Estimates from a network trained on simulations for materials that may not exist (not calculations):

Formula	Symmetry	Method	Remark	Result
melt-quenched amorphous Si–Y–Al–O–N (18.9 at.% Si, 12.8 at.% Y, 12.3 at.% Al, 16.8 at.% O and 39.2 at.% N)	-	ML-r2SCAN+rVV10	a learned potential made the glass	Young's modulus 164 GPa
Li<sub>2</sub>ZrO<sub>3</sub> (lithium zirconium oxide)	C2/m	ML-HSE	-	estimated band gap 5.8 eV